# Surrogate-model predictions for known or invented materials (not first-principles results)

At the ML-r2SCAN+rVV10 with HSE06 band edges level, a CoPt(100)/CaH<sub>2</sub>(100) Schottky contact (remark: this method failed a lab check) shows an electron barrier height of 1.57 eV.
At the ML-r2SCAN+rVV10 with HSE06 band edges level, a Ta<sub>2</sub>Ni(110)/BaMg<sub>2</sub>Bi<sub>2</sub>(0001) Schottky contact (remark: this method failed a lab check) shows an electron barrier height of 0.30 eV.
According to ML-r2SCAN+rVV10 with HSE06 band edges, a TiSi<sub>2</sub>(010) [Cmcm]/BaO(100) Schottky contact (remark: this method failed a lab check) has an electron barrier height of 0.22 eV.
At the ML-r2SCAN+rVV10 with HSE06 band edges level, Fm-3m LaSe(100) on I-42d AgAlSe2(103) (remark: this method failed a lab check) shows an electron barrier height of 0.52 eV.